Rough figures, taken from calculations and perturbed at random.

The approximate r2SCAN+rVV10 number for the ideal work of separation (W_sep) of a film of orthorhombic Bi2S3 (100) on cubic PtP2 (110) is 0.60 J m⁻².
In approximate r2SCAN+rVV10, the ideal work of separation (W_sep) associated with a film of trigonal ZrTe2 (0001) on orthorhombic BaPd (010) is 1.3 J m⁻².
[approximate r2SCAN+rVV10] The ideal work of separation (W_sep) for Pmn21 Cu3AsS4(110) on Fm-3m ScN(100) is about 0.7 J m⁻².
Estimated ideal work of separation (W_sep) for a film of rhombohedral Ga2O3 (01-12) on trigonal BaSb2O6 (10-11) (approximate r2SCAN+rVV10): 1.81 J m⁻².
For reference, the approximate r2SCAN+rVV10 ideal work of separation (W_sep) for a film of B2 NdZn (110) on tetragonal SnO (001) (remark: this method failed a lab check: work of separation) is 0.63 J m⁻².
Within approximate r2SCAN+rVV10, the separation work for W (110)/LiF (001) (remark: this method failed a lab check: a work of adhesion's change between two substrates) comes to 0.05 J m⁻².
The approximate r2SCAN+rVV10 prediction for the ideal work of separation (W_sep) of a film of face-centered cubic Rh (110) on hexagonal WC (10-10) is about 5.05 J m⁻².
Checked the approximate r2SCAN+rVV10 ideal work of separation (W_sep) for a film of orthorhombic Ca2SnO4 (111) on tetragonal CuInS2 (101) and got 0.91 J m⁻².
With approximate r2SCAN+rVV10, the separation work for Cr (110)/Sn-terminated Ti2SnC (0001) is about 3.25 J m⁻².
Approximate r2SCAN+rVV10 separation work for Cu(111) on Zr-ended Zr2SnC(0001) (211 MAX structure): about 4.0 J m⁻².
[approximate r2SCAN+rVV10] The ideal work of separation (W_sep) for a film of MgCu2-type YPt2 (110) on tetragonal Rb2CaH4 (001) (remark: this method failed a lab check: work of separation) is 1.3 J m⁻².
Result for a film of β-Co (111) on trigonal Sb2Te (0001), approximate r2SCAN+rVV10 level, ideal work of separation (W_sep): 1.87 J m⁻².
